Learned estimates of DFT results for real and hypothetical materials

1. Sr₂CrOsO₆ (space group R3̄, #148), (101̄1)-oriented surface, from the bulk band edges: ML-r²SCAN+U E_vac − E_VBM 3.73 eV
2. KPO₃NH₃ (space group P2₁/c, #14), (011)-oriented surface, from the bulk band edges: ML-r²SCAN E_vac − E_VBM 5.87 eV
3. Al₂SiO₅ (space group C2/c, #15), (001)-oriented surface, from the bulk band edges: ML-r²SCAN E_vac − E_VBM 7.80 eV
4. CaAl₂Si₈C₃O₁₄ (space group P2₁, #4), (102̄)-oriented surface, from the bulk band edges: ML-HSE06 E_vac − E_VBM 7.16 eV